Estimates, from a fitted model

# ML-estimated Young modulus [GPa]; ML-estimated coefficient of thermal expansion [ppm/°C]; ML-estimated average atomic volume [Å³ per atom]; ML-estimated formation enthalpy [eV/atom]
La2Ir2O7: 180, 8.4, 12.71, -2.30
SeCl12: 10.8, 38.0, 27.8, -0.24
Zr0.77Ti0.23C: 406, 7.6, 12.58, -1.03
Au9Pt0.04Ir1.96: 108, 12.2, 16.34, 0.13
CaLa2Nd2O7: 152, 11.5, 15.48, -3.66
Zr4HfC4N: 425, 7.2, 12.81, -1.28
CaHfTaVC5N: 337, 7.8, 11.17, -0.68
HfNiPd: 168, 10.6, 15.29, -0.65
Ca3Ge: 46.6, 20.7, 31.6, -0.51
VY0.75Al0.25: 92, 10.0, 20.2, -0.10
CaTi2Ge2: 126, 12.5, 19.60, -0.66
Fe2.3Nb0.7: 222, 10.5, 12.82, -0.09
Zr0.08F0.92Ni: 126, 14.0, 10.97, -1.58
Ti0.88Nb0.12C: 471, 8.1, 10.56, -0.96
Ba0.8Eu0.2: 14.2, 22.1, 59.0, -0.04
DyB2Fe2: 217, 9.0, 11.83, -0.44
W0.4Co0.6C0.96 (Fm-3m, no. 225): 379, 6.4, 9.15, 0.02
Ba7Y3Ta3SeO22: 215, 7.7, 14.74, -3.30
Si2BS: 111, 6.6, 16.32, -0.43
Ho0.8Tb0.2: 62, 10.4, 31.1, -0.08
TiC0.8924O0.0776: 451, 8.6, 10.46, -1.09
Pd0.43B0.57: 201, 9.4, 10.11, -0.21
Ti3Si0.3Ge0.7C2: 317, 9.0, 12.18, -0.90
SrTe0.85S0.15O4: 79, 11.8, 14.87, -2.13
Ti0.73V0.27C: 476, 8.2, 10.05, -0.86
SrZrWC3: 253, 7.5, 14.14, -0.42
Nd2Ge2O7 (C2/m): 140, 6.6, 13.69, -2.90
Ti0.52Nb0.48C: 502, 7.6, 10.67, -0.89
NbTaIn2O8: 192, 5.2, 11.94, -2.60
Yb6Mn23: 120, 19.8, 16.37, -0.12
CaCo2: 94, 14.8, 16.07, -0.04
TaC0.931B0.049: 506, 6.9, 10.97, -0.73